# Learned estimates of DFT results for real and hypothetical materials

Pt$_{3}$Sn (111)/calcium oxide (001) (rock salt type) interface; ML-r²SCAN+rVV10 (remark: this method failed a lab check); reversible work per unit area to separate the interface into two free surfaces: 1.08 J m⁻²
Re(0001) on LaOCl(001) (matlockite structure); ML-r²SCAN+rVV10 (remark: this method failed a lab check); reversible work per unit area to separate the interface into two free surfaces: 0.59 J m⁻²
Ti(0001) on KCl(110) (rock salt structure); ML-r²SCAN+rVV10 (remark: this method failed a lab check); reversible work per unit area to separate the interface into two free surfaces: 0.76 J m⁻²
Sn(100) on Li2O(111) (antifluorite structure); ML-r²SCAN+rVV10 (remark: this method failed a lab check); reversible work per unit area to separate the interface into two free surfaces: 0.39 J m⁻²
Al(111) on Si-ended Mo3Si(110) (A15 structure); ML-r²SCAN+rVV10 (remark: this method failed a lab check); reversible work per unit area to separate the interface into two free surfaces: 2.80 J m⁻²
osmium (0001)/tin dioxide (100) (rutile type) interface; ML-r²SCAN+rVV10 (remark: this method failed a lab check); reversible work per unit area to separate the interface into two free surfaces: 2.21 J m⁻²
AgMg (110)/indium oxide (01$\bar{1}$2) (corundum structure) interface; ML-r²SCAN+rVV10 (remark: this method failed a lab check); reversible work per unit area to separate the interface into two free surfaces: 1.93 J m⁻²
Y(0001) on Mg-ended KMgF3(001) (cubic perovskite structure); ML-r²SCAN+rVV10 (remark: this method failed a lab check); reversible work per unit area to separate the interface into two free surfaces: 0.79 J m⁻²